Estimated by a model fitted to DFT

| Compound | Symmetry | System | Theory | Remark | Result |
|---|---|---|---|---|---|
| cubic diamond (C) | - | Sc_C-H_i complex | estimated HSE06 | - | binding energy of the 0 complex 3.27 eV |
| SiC | P63mc | Re hopping via vacancies, 4H, on Si's site, paired with a vacancy of Si, charge +1 | ML-r2SCAN | - | rate-limiting migration barrier 5.32 eV |
| HfO2 | Pca21 | N-on-O substitution immediately neighbouring F at an interstitial site | ML-estimated HSE06 | shallow levels aren't counted | thermodynamic +4/+3 level above the valence band 1.19 eV |
| corundum (Al2O3) | - | single Cl atom replacing O as a nearest neighbour of Te substituting for O | ML-estimated HSE06 | - | binding energy of the pair in charge state +4 -0.33 eV |